Provenance: each value below was estimated by a machine-learned model emulating the named method, and none was calculated or measured. Some random noise has been added.

The ML-estimated r2SCAN+rVV10 value of the separation energy per unit area (after relaxation, impurity kept on the side that minimizes the energy) for TiAl(101)/AlF3(01-12) (rhombohedral trifluoride structure) with O at a dose of 6.9e14 cm^-2 between film and substrate (remark: this method failed a lab check: a work of adhesion's change between two substrates) is 0.5 J/m².
The ML-estimated r2SCAN number for the relaxed separation work (lower of the values for leaving the impurity on the film or on the substrate) of the TiN(001)-on-Nb2O5(111) (B-type pentoxide structure) interface carrying a sheet density of 1.2e15 B atoms per cm² (remark: not checked against measurements) is 0.7 J/m2.
What does ML-estimated r2SCAN give for the relaxed separation work (lower of the values for leaving the impurity on the film or on the substrate) of the Mo(110)/ZrO2(001) (tetragonal zirconia structure) interface with S impurities at 7.7e14 cm⁻² (remark: not checked against measurements)? 0.01 J/m².
For a system consisting of Pt(111)/pseudobrookite-type Ta3N5(110) with 9.8e14 atoms/cm² of N between film and substrate (remark: not checked against measurements), the ML-estimated r2SCAN relaxed film-substrate work of separation is about 0.43 J/m².
In the ML-estimated r2SCAN+rVV10 description of the Pt(111)/β-YF3-type YF3(010) stack with a sheet density of 1.8e14 B atoms per cm² between the layers (remark: this method failed a lab check: a work of adhesion's change between two substrates), the work of adhesion (energy per area to part the interface into relaxed surfaces, leaving the impurity where the energy is lower) is 0.4 J/m2.
This section concerns ZrN(110) (rock salt structure) coated with Sn(100), with 6.8 atoms/nm² of S at the boundary (remark: not checked against measurements), whose relaxed separation work in ML-estimated r2SCAN is 0.24 J/m².
For the relaxed adhesion energy (work per area to split the interface, minimized over which surface keeps the impurity) of a layer of NiAl(110) on a substrate of ζ-Fe2N-type V2C(111) with F at 0.18 monolayer coverage sandwiched between them (remark: not checked against measurements), ML-estimated r2SCAN yields 1.1 J/m².
If ML-estimated r2SCAN is used for the Sn(100)/Al-ended 211 MAX-type V2AlC(0001) stack with 3.5 atoms/nm² of B between the layers (remark: not checked against measurements), the resulting work of separation after relaxation is 1.2 J/m2.
Entry for Bi(0001) in contact with WO3(-101) (monoclinic tungsten trioxide structure) across an interface containing Cl impurities at 7.1e14 cm⁻² (remark: this method failed a lab check: a work of adhesion's change between two substrates): ML-estimated r2SCAN+rVV10 interfacial work of separation = 0.2 J/m².
Based on ML-estimated r2SCAN+rVV10, the interfacial work of separation for an overlayer of Ag(001) on Al-ended 211 MAX-type Ti2AlN(0001) with 2.2e14 atoms/cm² of S at the buried interface (remark: this method has passed no lab check, and failed one on pairs that react) is estimated at about 1.6 J/m2.
The ML-estimated r2SCAN functional places the work of separation for corundum-type Al2O3(0001) coated with Na(110), with 6.1e14 S atoms per square centimetre at the boundary (remark: not checked against measurements) at 1.6 J/m².
Here the relaxed separation work (lower of the values for leaving the impurity on the film or on the substrate) for CuAu(101) on SiC(10-10) (4H structure) with Mn at an areal density of 13.7 nm^-2 between them (remark: not checked against measurements) is given by ML-estimated r2SCAN as about 2.9 J/m².
